# Neural-network predictions for possibly hypothetical materials (not first-principles results)

tungsten in aluminum at 450 K | ML-r²SCAN | grain boundary segregation free energy -0.36 eV
Sb in Cu at 400 K | ML-r²SCAN | grain boundary segregation free energy -0.75 eV
vanadium in nickel at 450 K | ML-r²SCAN | grain boundary segregation free energy -0.20 eV
strontium in titanium at 450 K | ML-r²SCAN | grain boundary segregation free energy -0.51 eV
mercury in nickel at 550 K | ML-r²SCAN | grain boundary segregation free energy -0.81 eV
bismuth in ruthenium at 450 K | ML-r²SCAN | grain boundary segregation free energy -1.07 eV
iodine in gold at 700 K | ML-r²SCAN | grain boundary segregation free energy -0.67 eV
indium in aluminum at 900 K | ML-r²SCAN | grain boundary segregation free energy -0.49 eV
As in Rh at 700 K | ML-r²SCAN | grain boundary segregation free energy -0.86 eV
Pt solute in hcp Co at 750 K | ML-r²SCAN | grain boundary segregation free energy -0.24 eV
Se in Mo at 500 K | ML-r²SCAN | grain boundary segregation free energy -1.50 eV
bromine in aluminum at 700 K | ML-r²SCAN | grain boundary segregation free energy -1.61 eV
Ta in Al at 900 K | ML-r²SCAN | grain boundary segregation free energy -0.30 eV
Mg in hcp Co at 850 K | ML-r²SCAN | grain boundary segregation free energy -0.45 eV
fluorine in aluminum at 450 K | ML-r²SCAN | grain boundary segregation free energy -0.78 eV
Ca in Cu at 650 K | ML-r²SCAN | grain boundary segregation free energy -1.36 eV
iron in copper at 500 K | ML-r²SCAN | grain boundary segregation free energy -0.15 eV
yttrium in ruthenium at 550 K | ML-r²SCAN | grain boundary segregation free energy -1.13 eV
germanium in nickel at 750 K | ML-r²SCAN | grain boundary segregation free energy -0.37 eV
F in hcp Co at 450 K | ML-r²SCAN | grain boundary segregation free energy -1.16 eV
arsenic in tungsten at 650 K | ML-r²SCAN | grain boundary segregation free energy -1.86 eV
oxygen in copper at 650 K | ML-r²SCAN | grain boundary segregation free energy -0.83 eV
germanium in copper at 550 K | ML-r²SCAN | grain boundary segregation free energy -0.39 eV
gold in copper at 800 K | ML-r²SCAN | grain boundary segregation free energy -0.32 eV